- tetragonal ordered BaHf0.5Ti4.5 (No. 123): ML-r²SCAN ε2^inter(1 eV) 39.7
- tetragonal Zr4Ru5Al (No. 123): ML-r²SCAN ε2^inter(1 eV) 19.9
- monoclinic Y6RhSe3S2 (No. 12): ML-r2SCAN+rVV10 ε2^inter(1 eV) 21.8
- orthorhombic Y3SiC (No. 63): ML-r²SCAN ε2^inter(1 eV) 13.0
- tetragonal Ca5Mg3ZnNi3Ge10 (No. 115): ML-r²SCAN ε2^inter(1 eV) 23.2
- orthorhombic ZnFeCoGePt4 (No. 69): ML-r²SCAN ε2^inter(1 eV) 33.4
- monoclinic Ca4ZnNi2Ge2Ir2 (No. 12): ML-r²SCAN ε2^inter(1 eV) 26.7
- U10Ga3Sn3 (Fmm2): ML-r²SCAN ε2^inter(1 eV) 47.8
- cubic PuGa3Ag3Au4 (No. 221): ML-r²SCAN ε2^inter(1 eV) 49.7
- PdRh2Te4 (Fd-3m): ML-r²SCAN ε2^inter(1 eV) 19.6
- rhombohedral InIr2Sn4 (No. 166): ML-r²SCAN ε2^inter(1 eV) 29.6
- orthorhombic Fe5OsAl2 (No. 71): ML-r²SCAN ε2^inter(1 eV) 35.3
- BaTePt2Si2 (P-3m1): ML-r²SCAN ε2^inter(1 eV) 14.1
- tetragonal HfSc2GaC (No. 123): ML-r²SCAN ε2^inter(1 eV) 1.97
- tetragonal SrMgGa3 (No. 119): ML-r²SCAN ε2^inter(1 eV) 18.1
- monoclinic Pd3Si (No. 8): ML-r²SCAN ε2^inter(1 eV) 36.9